These calculated values have been blurred a little, so none is exact

Compound	Space group	Case	Theory	Remark	Result
monoclinic ZrO2	P21/c	complex of Sr replacing a Zr atom and a F_i interstitial	approximate HSE06	Sr_Zr–F_i(0) can rearrange into a lower defect; the host may rearrange around Sr_Zr–F_i(0); Sr_Zr–F_i can rearrange into a lower defect; the host may rearrange around Sr_Zr(0); the host may rearrange around F_i(0); F_i can rearrange into a lower defect	defect-pair binding energy for Sr_Zr(0) + F_i(0) → Sr_Zr–F_i(0) 1.47 eV
α-quartz SiO2	-	N_O-Cu_i complex	approximate HSE06	-	position of the +1/0 level above the VBM 2.83 eV
Si	-	B_Si–V_Si complex in the 0 charge state, diamond-cubic, unpaired electrons: 1	approximate HSE06	-	migration barrier (in all three dimensions) 2.39 eV
quartz-type GeO2	-	nearest-neighbor pair of an yttrium atom occupying a germanium site and an aluminum atom occupying a germanium site	approximate HSE06	Al_Ge–Y_Ge can rearrange into a lower defect; the host may rearrange around Al_Ge–Y_Ge(+2); Y_Ge can rearrange into a lower defect; the host may rearrange around Y_Ge(+2); a lower state of Y_Ge(+2) may be missing	binding energy for E_F pinned at the host's own trapped hole's level 0.01 eV
AlAs	-	+2 state of vacancy-assisted S on As sites (with V_As), zinc-blende	approximate HSE06	The guest and the vacancy have formal charges of one sign, so they may repel, and be kept together only by the definition	activation energy for migration (in all three dimensions) 2.56 eV
cubic Y2O3	Ia-3	V_O vacancy next to a H_i interstitial	approximate HSE06	-	depth of the -1/-2 level below the CBM 0.43 eV
wurtzite ZnO	P63mc	1NN complex of Mg substituting for Zn with an extra Zn atom between lattice sites	approximate HSE06	Mg_Zn–Zn_i(+2) has rearranged away from the named sites	binding energy of the neutral pair 0.12 eV
InP	F-43m	interstitial Zr atoms [+4], zinc-blende	approximate r2SCAN	-	migration energy (in all three dimensions) 2.29 eV
polar orthorhombic HfO2	-	mobile interstitial Pd, q = 0	approximate r2SCAN	-	diffusion barrier (along [0 0 1]) 1.21 eV
HfZrO4	Pc	C_O-Ta_Hf pair, an ordered alloy	approximate HSE06	the host may rearrange around C_O–Ta_Hf(+7); C_O–Ta_Hf(+7) may not be converged; the host may rearrange around C_O(+6); C_O(+6) may not be converged	charge-conserving binding energy for C_O(+6) + Ta_Hf(+1) → C_O–Ta_Hf(+7) -0.33 eV
rhombohedral LaAlO3	R-3c	complex of nitrogen replacing an oxygen atom and a vacancy on the oxygen site	approximate HSE06	N_O–v_O(+5) may not be converged	fixed-charge binding energy for N_O(+3) + v_O(+2) → N_O–v_O(+5) -0.35 eV
β-Si3N4	-	Ti_Si substitutional defect immediately neighbouring a single Si atom replacing N	approximate HSE06	some electrons of Si_N–Ti_Si(-3) may be the host's own	complex binding energy, Si_N(-1) + Ti_Si(-2) → Si_N–Ti_Si(-3) 0.07 eV
h-BN	P63/mmc	C at a site normally held by B directly beside C on the B sublattice	approximate HSE06	-	neutral-state association energy -0.28 eV
sapphire (Al2O3)	-	substitutional C on the Al site paired with one H atom in an interstitial position at nearest-neighbour distance	approximate HSE06	C_Al–H_i(-2) has rearranged away from the named sites; the host may rearrange around C_Al–H_i(-3)	ε(-2/-3) referenced to the valence band edge 6.65 eV
4H-SiC	-	Al_Si substitutional defect next to an interstitial H atom	approximate HSE06	-	binding energy (positive if they attract) (Al_Si(-1) + H_i(+1) → Al_Si–H_i(0)) 0.85 eV
zircon (ZrSiO4)	-	nearest-neighbor pair of a vacant Zr site and a V_O vacancy	approximate HSE06	the host may rearrange around v_O–v_Zr(+2); v_O–v_Zr(+2) may not be converged; the host may rearrange around v_Zr(0)	binding energy (positive if they attract) (v_O(+2) + v_Zr(0) → v_O–v_Zr(+2)) 2.2 eV
wurtzite BeO	-	B substituting for Be next to a vacant O site	approximate HSE06	B_Be–v_O(-3) can rearrange into a lower defect; B_Be–v_O can rearrange into a lower defect	-1/-3 charge-state transition energy above the VBM 8.26 eV
zinc-blende GaAs	-	As on Ga's site next to In on Ga's site	approximate HSE06	-	+2/+1 thermodynamic level (from VBM) 0.47 eV
diamond	-	complex of S replacing a C atom and an extra, interstitial H atom	approximate HSE06	-	+1/0 thermodynamic level below the CBM 0.94 eV
InGaZnO4	P2/m	N on O's site next to Si on Ga's site, an ordered alloy	approximate HSE06	-	transition level above valence band (+2/+1) 0.68 eV
wurtzite GaN	P63mc	F in place of one N atom paired with a Ga vacancy	approximate HSE06	-	+1/0 level, VBM-referenced 1.06 eV
molybdenite (MoS2)	P63/mmc	Re occupying one Mo site and Cl on the S sublattice side by side	approximate HSE06	at or just beyond a band edge in HSE06	transition level above valence band (0/-1) 1.32 eV
GaSb	F-43m	Pt migration by the interstitial mechanism, zinc-blende, charge 0	approximate r2SCAN	-	rate-limiting migration barrier (in all three dimensions) 0.69 eV
In0.5Ga0.5As, with In and Ga in alternate (001) planes (the real alloy is mostly random)	-	Mo interstitial in charge state +2, unpaired electrons: 2	approximate r2SCAN	The search reached its limit of time before it had tried every likely hop, so a lower path is likelier than usual; If the spin changes on the way, to 4 unpaired electrons, the barrier in r2SCAN could be as low as 0.62 eV; If the spin changes on the way, to 4 unpaired electrons, the barrier in HSE06 could be as low as 0.62 eV	activation energy for migration (within the (0 0 1) plane) 0.31 eV
2H-WS2	-	W vacancy beside a Re atom occupying a W site	approximate HSE06	the donor level of Re_W is probably too deep	binding energy (positive if they attract) (between neutral defects) 1.55 eV
diamond-cubic Ge	-	Ga_Ge-N_Ge complex	approximate HSE06	-	transition level above valence band (0/-1) 0.79 eV
WSe2	P63/mmc	migration of interstitial Ru, bulk 2H, charge 0, unpaired electrons: 2	approximate r2SCAN	-	energy barrier for diffusion (excluding formation) (within the (0 0 1) plane) 0.73 eV
zinc-blende ZnS	-	interstitial Sn carrying total charge 0	approximate r2SCAN	The lowest form's or the saddle's largest moves, in the smaller cell and then in HSE06, add up to over 0.8 Å, so HSE06's value is less sure	kinetic barrier to long-range diffusion (in all three dimensions) 1.09 eV
hafnon (HfSiO4)	-	complex of a N_O substitution and substitutional nitrogen on the oxygen sublattice	approximate HSE06	-	complex binding energy, N_O(+1) + N_O(+1) → N_O–N_O(+2) 3.18 eV
ZnTe	F-43m	complex of a vacancy left by a missing Zn atom and the N_Te substitutional defect at nearest-neighbour separation	approximate HSE06	N_Te–v_Zn can rearrange into a lower defect	binding energy (positive if they attract) (N_Te(-1) + v_Zn(0) → N_Te–v_Zn(-1)) -0.36 eV
Si2N2O	Cmc21	Ag(i) [+1], orthorhombic	approximate HSE06	-	rate-limiting migration barrier (along [0 0 1]) 0.11 eV
AlN	-	Fe(Al) diffusing via V(Al) carrying total charge -3, wurtzite, unpaired electrons: 5	approximate r2SCAN	-	migration barrier (within the (0 0 1) plane) 2.55 eV